A fitted model's guesses for possibly hypothetical materials (not calculations).

Calculations on amorphous Y2Zr2O7 on Si with ML-r2SCAN with hybrid band edges (remark: a learned potential made the glass; this method failed a lab check) yield a conduction-band offset (Y$_2$Zr$_2$O$_7$ minus Si) of 1.48 eV.